At the ML-r2SCAN+rVV10 with HSE06 band edges level, a Nd-on-Ge substitution in GeSe [Pnma] (growth conditions giving the lowest defect formation energy) (remark: further charges may be stable) shows a defect formation energy with E_F halfway between the VBM and CBM of 1.04 eV.
At the ML-r2SCAN with HSE06 band edges level, the Se_Sc defect in ScIrSeS2 [Pnma] (in the growth that favours it most) (remark: further charges may be stable) shows a defect formation energy with E_F halfway between the VBM and CBM of 1.82 eV.
At the ML-r2SCAN with HSE06 band edges level, the Ag_Sn defect in SrCaSn [Pnma] (in the growth that favours it most) (remark: further charges may be stable) shows a defect formation energy with E_F halfway between the VBM and CBM of 0.78 eV.
At the ML-r2SCAN with HSE06 band edges level, a vanadium-for-Te substitution in marcasite-type osmium ditelluride (in the growth that favours it most) (remark: further charges may be stable) shows a defect formation energy with E_F halfway between the VBM and CBM of 2.70 eV.
At the ML-r2SCAN with HSE06 band edges level, the Mg_Be defect in ZnBeAlPN4 [P2_1/c] (in the growth that favours it most) (remark: further charges may be stable) shows a defect formation energy with E_F halfway between the VBM and CBM of 0.49 eV.
At the ML model of the study of a defect (r2SCAN, against HSE06's band edges, with one trapped carrier's self-interaction removed) level, the Sc_Ca defect in BaCa3O4 [Pm-3m] (remark: further charges may be stable) shows a defect formation energy at mid-gap under the most favorable growth conditions of -0.87 eV.
According to ML-r2SCAN with HSE06 band edges, the Fe_Li defect in lithium cyanamide [I4/mmm] (in the growth that favours it most) (remark: further charges may be stable) has a defect formation energy with E_F halfway between the VBM and CBM of 2.70 eV.
According to ML-r2SCAN+rVV10 with HSE06 band edges, the Te_i defect in calcium telluride [P6_422] (in the growth that favours it most) (remark: further charges may be stable) has a defect formation energy with E_F halfway between the VBM and CBM of 1.60 eV.
According to ML-r2SCAN with HSE06 band edges, the Pm_Na defect in NaW2O5(AsO4) [P2_12_12_1] (in the growth that favours it most) (remark: further charges may be stable) has a defect formation energy with E_F halfway between the VBM and CBM of -1.29 eV.
According to an ML model of the study of a defect (r2SCAN, against HSE06's band edges), the Zn_Ga defect in yttrium gallium garnet (Y3Ga5O12) (remark: further charges may be stable) has a defect formation energy at mid-gap under the most favorable growth conditions of 0.42 eV.
According to ML-r2SCAN with HSE06 band edges, the S_P defect in RhSbP [P2_1/c] (in the growth that favours it most) (remark: further charges may be stable) has a defect formation energy with E_F halfway between the VBM and CBM of 0.57 eV.
According to an ML model of the study of a defect (r2SCAN, against HSE06's band edges, with one trapped carrier's self-interaction removed), interstitial Na in CaTa2V6O21 [P-1] (remark: further charges may be stable) has a defect formation energy at mid-gap under the most favorable growth conditions of -0.85 eV.
According to ML-r2SCAN with HSE06 band edges, interstitial Na in YLa2S4Cl [P4/mmm] (in the growth that favours it most) (remark: further charges may be stable) has a defect formation energy with E_F halfway between the VBM and CBM of -0.03 eV.
According to ML-r2SCAN+rVV10 with HSE06 band edges, the Al_Mg defect in MgZnSe2 [Cm] (in the growth that favours it most) (remark: further charges may be stable) has a defect formation energy with E_F halfway between the VBM and CBM of -0.39 eV.
According to ML-r2SCAN with HSE06 band edges, the F_O defect in LaZrSbO6 [P312] (in the growth that favours it most) (remark: further charges may be stable) has a defect formation energy with E_F halfway between the VBM and CBM of 0.14 eV.
According to ML-r2SCAN with HSE06 band edges, Na on Ba's site in KBaYSi2O7 [P21/c] (in the growth that favours it most) (remark: further charges may be stable) has a defect formation energy with E_F halfway between the VBM and CBM of -0.46 eV.
According to an ML model of the study of a defect (r2SCAN+rVV10, against HSE06's band edges), the H_i defect in bismuth sulfide [Pnma] (remark: further charges may be stable) has a defect formation energy at mid-gap under the most favorable growth conditions of 0.47 eV.
According to an ML model of the study of a defect (r2SCAN, against HSE06's band edges, with one trapped carrier's self-interaction removed), the Ir_Zn defect in Cd2ZnS3 [Imm2] (remark: further charges may be stable) has a defect formation energy at mid-gap under the most favorable growth conditions of 1.93 eV.
According to ML-r2SCAN with HSE06 band edges, the V_La defect in lanthanum oxide [P-3m1] (in the growth that favours it most) (remark: further charges may be stable) has a defect formation energy with E_F halfway between the VBM and CBM of 0.64 eV.
At the ML-r2SCAN with HSE06 band edges level, the Vac_O defect in Rb3LuVAsO8 [P-3m1] (in the growth that favours it most) (remark: further charges may be stable) shows a defect formation energy with E_F halfway between the VBM and CBM of 1.09 eV.
According to an ML model of the study of a defect (r2SCAN, against HSE06's band edges, with one trapped carrier's self-interaction removed), the F_Te defect in MgZn2BeTe4 [Pc] (remark: further charges may be stable) has a defect formation energy at mid-gap under the most favorable growth conditions of 2.32 eV.
According to ML-r2SCAN+rVV10 with HSE06 band edges, P on Sb's site in GaAl4Sb5 [Imm2] (in the growth that favours it most) (remark: further charges may be stable) has a defect formation energy with E_F halfway between the VBM and CBM of 0.23 eV.
At the ML-r2SCAN with HSE06 band edges level, Si vacancy in CaSrSi [Pnma] (in the growth that favours it most) (remark: further charges may be stable) shows a defect formation energy with E_F halfway between the VBM and CBM of 0.39 eV.
At the ML-r2SCAN with HSE06 band edges level, Br on S's site in Cu2CdSnSe3S [Cm] (in the growth that favours it most) (remark: further charges may be stable) shows a defect formation energy with E_F halfway between the VBM and CBM of 0.56 eV.